According to ML-r²SCAN, ZrV15P64 (C2) has a shear modulus μ of 64 GPa.
At the ML-r2SCAN+rVV10 level, CdCl2(0001) [R-3m]/V(100) [Im-3m] (remark: this method failed a lab check) shows an ideal work of separation (W_sep) of 1.4 J/m2.
According to an ML model of a dielectric-dependent hybrid + spin-orbit coupling, the KNbO3/PbTiO3 heterojunction on SrSnO3(001) (remark: this method failed a lab check) has a CBM of PbTiO3 relative to KNbO3 of 0.4 eV.
At the ML-HSE06 + spin-orbit coupling level, InP/Zn0.1875Cd0.6875Mg0.125S0.8125Se0.1875 on GaAs(001) (remark: this method failed a lab check) shows a VBM of InP relative to Zn0.1875Cd0.6875Mg0.125S0.8125Se0.1875 of 1.0 eV.